Rough figures, taken from calculations and perturbed at random.

Here the conduction band offset (GaN relative to Al0.3125Ga0.6875N) for the interface of AlxGa1−xN (x = 0.3125) with GaN (substrate: GaN(10−10)) is given by approximate HSE06 + spin-orbit coupling as about -0.21 eV.
With the approximate PBE0 functional, the ε(+/-) − Ev for the S_O–In_Hf complex in monoclinic hafnium oxide (P21/c) (remark: a level of In_Hf–S_O may be missing) works out to 2.7 eV.
Going by approximate hybrid DFT (HSE06), the Ec − ε(2-/3-) for Ti on Hf's site next to Y on Hf's site in monoclinic HfO2 (P21/c) should be 0.1 eV.
With approximate r2SCAN+rVV10 with HSE06 band edges, the valence band offset (YOBr relative to MgI2) for a vertical MgI2/YOBr heterostructure of monolayers (remark: this method failed a lab check: barrier for holes) is -1.00 eV.
Approximate DFT (r2SCAN) activation energy for diffusion (Ea) for vacancy-mediated vanadium diffusion on the Cu sublattice in fcc copper: about 2.19 eV.
The value we adopt for the approximate hybrid DFT (HSE06) energy with respect to the main interfacial site when replacing Ge in the germanium interior of sulfur substituted for germanium or silicon at the interface of Ge grown on Si(110) (1.59×10¹⁴ per cm²) is 0.00 eV.
Checked the approximate hybrid DFT (HSE06) energy at the Al site in the second atomic layer of AlN relative to the main interface site for Al- or Ga-site Mn at the AlN-on-GaN(0001) interface (2.85×10¹⁴ per cm²) (remark: a nearly equal site gives another shift) and got about 0.05 eV.
The approximate hybrid DFT (HSE06) metastable ε(-/2-) − Ev for the P_Si–C_N complex in sinoite (disilicon dinitride oxide) is about 4.54 eV.
In the approximate r2SCAN+rVV10 with HSE06 band edges description of a vertical BiITe/In2Se3-oct heterostructure of monolayers, the conduction band offset (BiITe relative to In2Se3-oct) is 0.71 eV.
The approximate DFT (r2SCAN) result for the ε(2+/+) − Ev of the O_N–C_B complex in h-boron nitride is about 0.92 eV.
Note on a VS4(11-1)/AgI(111)B junction: conduction band offset (VS4 relative to AgI) with approximate r2SCAN+rVV10 with HSE06 band edges is -0.76 eV.
For the E_seg (from bulk Si) for interfacial Cl_i in GaP/Si(001) (1.69×10¹⁴ per cm²), the approximate hybrid DFT (HSE06) value is about 0.0 eV.
For the Zr_Hf–Mg_Hf complex in monoclinic hafnium oxide (P21/c), the association energy for Mg_Hf⁰ + Zr_Hf⁰ -> (Mg_Hf–Zr_Hf)⁰ (energy cost of separating the pair) at the approximate DFT (r2SCAN) level of theory is about -0.14 eV.
In the approximate DFT (r2SCAN) description of the Ga_Si–Bi_Si complex in silicon-I, the lowest energy found at a separation of 5.45 Å relative to the nearest-neighbor pair (charge state 0) is 0.59 eV.
With exchange and correlation described by approximate hybrid DFT (HSE06), the donor ionization energy (+/0) for La on Al's site next to La on Al's site in α-Al2O3 (R-3c) is 7.24 eV.
Question: For an InTaO4(010)/ferroelectric orthorhombic ZrO2(100) junction, what is the valence band offset (InTaO4 relative to ZrO2) in approximate r2SCAN+rVV10 with HSE06 band edges? Answer: 0.1 eV.
At the approximate hybrid DFT (HSE06) level, the E_seg (from bulk Si) for phosphorus substituted for germanium or silicon at the interface of Ge grown on Si(001) (1.69×10¹⁴ per cm²) is -0.01 eV.
With exchange and correlation described by approximate r2SCAN+rVV10 with HSE06 band edges, the valence band offset (Mo0.75W0.25Se2 relative to ZrSeS) for a vertical ZrSeS/MoxW1−xSe2 (x = 0.75) heterostructure of monolayers (remark: this method failed a lab check: barrier for holes) is about 0.74 eV.
